# Learned estimates of DFT results for known or invented materials (not calculations)

Mg6SnO8 (space group Fm-3m), interstitial oxygen (O_{i}), in the growth regime where the defect forms most readily by ML-r²SCAN with HSE06 band edges (remark: further charges may be stable) => ΔH_f (E_F = E_VBM + E_g/2) 3.2 eV